Properties predicted by machine learning for real and hypothetical materials (not first-principles results)

an ML model of a dielectric-dependent hybrid+SOC predicts that β-Al0.75In0.5Ga0.75O3/β-Al1.5Ga0.5O3 on β-Al0.75Ga1.25O3(001) (remark: this method failed a lab check) has a ΔE_c (second layer relative to the first layer) of 1.37 eV.